Within ML-r²SCAN, IrNd$_2$Pt$_7$Sn$_2$ [Ibam] is found to have a compression modulus of 160 GPa. Within ML-r²SCAN, MgPtSc [Pnma] is found to have a compression modulus of 99 GPa. Within ML-r²SCAN, Ba$_2$InPtZn [P4/nmm] is found to have a compression modulus of 29.2 GPa. Within ML-r²SCAN, CoPdAs2 [Pmc21] is found to have a compression modulus of 137 GPa.